Machine-learning estimates, not calculations

surrogate r²SCAN+rVV10 run on orthorhombic antimony trisulfide (100)/trigonal silicon nitride (10-10) junction finished: work of separation = 1.1 J/m²
surrogate r²SCAN+rVV10 run on cubic rubidium hexachlorotellurate (111)/trigonal bismuth phosphate (10-10) junction finished: work of separation = 0.3 J/m²
surrogate r²SCAN+rVV10 run on tetragonal Ti5Se4 (100)/rhombohedral trinickel diselenide (11-20) junction finished: work of separation = 1.7 J/m²
surrogate r²SCAN+rVV10 run on Pnma TiSi(001) on P63/mmc Tc(10-11) finished: work of separation = 4.6 J/m²